Neural-network predictions for possibly hypothetical materials.

Task: estimate the ML-r²SCAN+rVV10 result for the CuAu (101)/anti-rutile-structured Ti2N (111) interface (remark: this method failed a lab check).
Answer: reversible work per unit area to separate the interface into two free surfaces 2.7 J/m2

Q: What does ML-r²SCAN+rVV10 give for the Cd (0001)/B-ended aluminium diboride-structured MgB2 (10−14) interface (remark: this method failed a lab check)?
A: The reversible work per unit area to separate the interface into two free surfaces is 1.2 J/m2.

Task: estimate the ML-r²SCAN+rVV10 result for the Cd (0001)/Pt-ended delafossite-structured PtCoO2 (0001) interface (remark: this method failed a lab check).
Answer: reversible work per unit area to separate the interface into two free surfaces 3.6 J/m2

Task: estimate the ML-r²SCAN+rVV10 result for the Sn (100)/Co2Si-structured Ni2Si (100) interface (remark: this method failed a lab check).
Answer: reversible work per unit area to separate the interface into two free surfaces 2.1 J/m2